Estimates, from a fitted model

ML-estimated electrical resistivity [μΩ cm]:
Ta9YP2Pt12Rh2, 184
bismuth monophosphide (BiP) (R3m), 124
Na1.8Te0.06Mo6Se5.94, 122
Mn2.14Ge1.86, 176
Hf0.56Zr0.44 (P63/mmc), 41.5
LuPd2Y, 17.7
HoFe2C2, 118
LaRh1.8Ru0.2As2, 124
Hf4P3, 116
TiAs1.64Se0.36, 191
GdMn3 (R-3m), 216
C2Fe3, 115
iron(II) phosphide (Fe3P2), 179
Yb2Si2Ir, 122
Al6Cu23, 6.9
YNi9N4, 56
Nd2DyS3, 32.2
CaCo1.99Os0.01P2, 38.3
ZrNiGe, 237
Zr0.7Ni4Mo0.3, 60
Sc5Re2N7, 113
LiCo, 19.8
Fe3Sb2S2, 466
CsNi2S2, 186
CuPtSi, 53
CaPt4As2, 91
NiPdP0.96As0.04, 73
Ti5S8, 314
CePt3Ge, 106
SrAl, 70
InCrAsO, 760
Zr5TiSiC6Pt, 121